# Values estimated by a neural network for materials that may not exist

Ni5ZnS (space group P3) / ML-DFT-r2SCAN / bulk resistivity at room temperature: 43.1 μΩ cm
orthorhombic Ca₄Ru₃Rh (space group Cmcm) / ML-PBEsol+SOC / bulk resistivity at room temperature: 33.1 μΩ cm
hexagonal Sc₂S (space group P6₃/mmc) / ML-PBEsol+SOC / bulk resistivity at room temperature: 69 μΩ cm
tetragonal ordered Zr₀.₂Ti₀.₈Fe (space group P4/mmm) / ML-DFT-r2SCAN / bulk resistivity at room temperature: 11.3 μΩ cm
cubic Tb₄PdGa₁₂ (space group Im3̄m) / ML-DFT-r2SCAN / bulk resistivity at room temperature: 26.6 μΩ cm
orthorhombic CaLa₅CuRh₅Au₂ (space group Amm2) / ML-PBEsol+SOC / bulk resistivity at room temperature: 56 μΩ cm
Ir2MnAl (space group Fm-3m) / ML-DFT-PBEsol / bulk resistivity at room temperature: 25.1 μΩ cm
tetragonal ordered Al₁.₇₅Ga₀.₂₅Rh (space group P4mm) / ML-DFT-r2SCAN / bulk resistivity at room temperature: 14.9 μΩ cm